{"formula": "amorphous Ge27As36Se37", "xc": "ML-r2SCAN+rVV10", "remark": "a learned potential made the glass", "formation energy relative to the pure elements [eV atom⁻¹]": -0.05}
{"formula": "Be2Si2As3P", "sg": "C2, #5", "case": "C incorporated on the As sublattice (CAs)", "xc": "ML-DD-RSH-CAM", "remark": "further charges may be stable", "(0/1−) CTL above the VBM [eV]": 0.04}
{"formula": "β-(Al0.375Ga0.625)2O3/β-Al1.5In0.25Ga0.25O3 heterojunction (substrate: β-Al1.5Ga0.5O3(010))", "xc": "an ML model of a dielectric-dependent hybrid + SOC", "remark": "this method failed a lab check", "hole barrier from the first layer into the second layer [eV]": 0.21}
{"formula": "FeP2 (101)/hexagonal CdS (10-10)", "xc": "ML-r2SCAN+rVV10 with HSE06 band edges", "hole barrier from the film into the substrate [eV]": 0.93}
{"formula": "Ni3Sn4–AlGaAs2 (110) interface", "xc": "ML-r2SCAN", "areal energy density of the interface [J/m²]": 0.93}
{"formula": "Mg28Zn2IrPt", "sg": "P-43m", "xc": "ML-r2SCAN", "Drude plasma frequency [eV]": 4.04}
{"formula": "Sr6V2TeO14", "sg": "R-3m, #166", "xc": "ML-r2SCAN", "electron effective mass [m_e]": 6.6}
{"formula": "(121)-oriented Nb3Ni4P4 surface", "sg": "Immm, #71", "xc": "ML-r2SCAN", "surface energy σ [J/m²]": 1.50}
{"formula": "ZrNi2Si2–ZnSe (001) interface", "xc": "ML-r2SCAN", "areal energy density of the interface [J/m²]": 0.82}
{"formula": "(001)-oriented Ba3Hf4Sn2O14 surface", "sg": "Cmmm, #65", "xc": "ML-r2SCAN+rVV10", "ionisation energy [eV]": 4.65}
{"formula": "Bi-II", "case": "dilute Ba solute", "xc": "ML-r2SCAN+rVV10", "ΔH_sol (elemental solute reference) [eV]": -1.81}
{"formula": "In5GaSn2", "sg": "Pbam, #55", "xc": "ML-r2SCAN", "Drude plasma frequency [eV]": 8.06}